These calculated values have been blurred a little, so none is exact

At the approximate HSE06 level, the Mg_Al–Y_Al center in alpha-Al2O3 shows an association energy for EF at the CBM (isolated defects minus complex) of 0.13 eV. According to approximate HSE06, C on O's site next to Mg on Ga's site in beta-Ga2O3 (C2/m) has an association energy for C_O^{+} + Mg_Ga^{-} → (C_O-Mg_Ga)^{0} (isolated defects minus complex) of -0.03 eV. At the approximate HSE06 level, Al on Hf's site next to Si on Hf's site in monoclinic HfO2 (P21/c) shows an association energy for EF at midgap (isolated defects minus complex) of 1.04 eV. According to approximate HSE06, B on Si's site next to a vacancy of C in 4H-SiC (P63mc) has an association energy for B_Si^{-} + v_C^{+} → (B_Si-v_C)^{0} (isolated defects minus complex) of 1.84 eV. According to approximate HSE06, La on Zr's site next to W on Hf's site in HfZrO4 (Pc) (an ordered alloy) (remark: the host may rearrange around La_Zr(+2)) has an association energy for Fermi level at the host's own trapped hole's level (isolated defects minus complex) of 0.43 eV. At the approximate HSE06 level, the C_As–Ga_As center in gallium arsenide (GaAs) shows an association energy for neutral defects (isolated defects minus complex) of 1.08 eV.